Properties predicted by machine learning for real and hypothetical materials

Calculations on tetragonal Sc2RhIr5Co2 intermetallic (space group P4/mbm) with ML-r2SCAN meta-GGA yield a lead of parallel spins over the best other order of -6 meV per magnetic atom. With ML-r2SCAN with HSE06's shift, we obtain for glassy indium tin boron oxide (Sn/(In+Sn+B) = 0.31, B/(In+Sn+B) = 0.09) (remark: a learned potential made the glass; this method failed a lab check) a refractive index at 633 nm of 2.067. With ML-r2SCAN+U+rVV10, we obtain for K4W2OCl10 (space group I4/mmm) a net moment of 0.000 μB per atom. With ML-r2SCAN+U+rVV10 and HSE06, we obtain for triclinic indium vanadium bismuth fluoride (InVBiF6) (space group P1) a largest longitudinal d of 51.3 pC/N.